ML estimates for real and hypothetical materials (not simulated directly).

## interface between crystalline NbZrC₂ and amorphous HfO₂
ML-r2SCAN results
remark: a learned potential made the glass
unrelaxed W_sep: 1.71 J/m²

## interface between Cd₃Pd and amorphous Al₂O₃
ML-r2SCAN results
remark: a learned potential made the glass
unrelaxed W_sep: 0.60 J/m²

## interface between MgTa and amorphous ZrO₂
ML-r2SCAN results
remark: a learned potential made the glass
unrelaxed W_sep: 2.10 J/m²

## interface between Bi₃Ni and amorphous Al₂O₃
ML-r2SCAN results
remark: a learned potential made the glass
unrelaxed W_sep: 0.16 J/m²

## crystalline BeHf on amorphous Al2O3 with 7 O/nm² between them
ML-r2SCAN results
remark: a learned potential made the glass
unrelaxed W_sep: 2.54 J/m²

## interface between crystalline ZrTa and amorphous HfSiO₄
ML-r2SCAN results
remark: a learned potential made the glass
unrelaxed W_sep: 2.81 J/m²

## interface between LaSn and amorphous Al₂O₃, with 4.5 interfacial O atoms per nm²
ML-r2SCAN results
remark: a learned potential made the glass
unrelaxed W_sep: 2.67 J/m²

## interface between AlAu and amorphous Al₂O₃, with 2 interfacial O atoms per nm²
ML-r2SCAN results
remark: a learned potential made the glass
unrelaxed W_sep: 2.34 J/m²

## interface between crystalline Hf₃VN₄ and amorphous SiO₂
ML-r2SCAN results
remark: a learned potential made the glass
unrelaxed W_sep: 0.64 J/m²

## interface between Ti₃P and amorphous HfO₂, with 4.5 interfacial O atoms per nm²
ML-r2SCAN results
remark: a learned potential made the glass
unrelaxed W_sep: 3.99 J/m²

## interface between largely disordered BaZr and amorphous HfO₂
ML-r2SCAN results
remark: a learned potential made the glass
unrelaxed W_sep: 2.96 J/m²

## interface between largely disordered PdY and amorphous Al₂O₃
ML-r2SCAN results
remark: a learned potential made the glass
unrelaxed W_sep: 3.71 J/m²

## interface between PtSc and amorphous ZrO₂, with 7 interfacial O atoms per nm²
ML-r2SCAN results
remark: a learned potential made the glass
unrelaxed W_sep: 3.98 J/m²

## BaW on amorphous HfO2
ML-r2SCAN results
remark: a learned potential made the glass
unrelaxed W_sep: 2.27 J/m²

## crystalline Ta3ZrC4 on amorphous ZrO2
ML-r2SCAN results
remark: a learned potential made the glass
unrelaxed W_sep: 2.07 J/m²

## interface between AgNb and amorphous HfSiO₄, with 4.5 interfacial O atoms per nm²
ML-r2SCAN results
remark: a learned potential made the glass
unrelaxed W_sep: 1.53 J/m²

## Zr3Pd on amorphous ZrO2
ML-r2SCAN results
remark: a learned potential made the glass
unrelaxed W_sep: 3.96 J/m²

## interface between MoTc and amorphous Al₂O₃
ML-r2SCAN results
remark: a learned potential made the glass
unrelaxed W_sep: 2.29 J/m²

## interface between crystalline WZrC₂ and amorphous HfSiO₄, with 7 interfacial O atoms per nm²
ML-r2SCAN results
remark: a learned potential made the glass
unrelaxed W_sep: 1.39 J/m²

## Nb3Pb on amorphous Al2O3 with 7 O/nm² between them
ML-r2SCAN results
remark: a learned potential made the glass
unrelaxed W_sep: 1.91 J/m²

## Hf3Ca on amorphous Al2O3
ML-r2SCAN results
remark: a learned potential made the glass
unrelaxed W_sep: 2.81 J/m²

## crystalline WCaN2 on amorphous Al2O3 with 7 O/nm² between them
ML-r2SCAN results
remark: a learned potential made the glass
unrelaxed W_sep: 2.95 J/m²

## interface between NZr₃ and amorphous ZrO₂
ML-r2SCAN results
remark: a learned potential made the glass
unrelaxed W_sep: 3.95 J/m²

## interface between BaGa and amorphous Al₂O₃
ML-r2SCAN results
remark: a learned potential made the glass
unrelaxed W_sep: 1.90 J/m²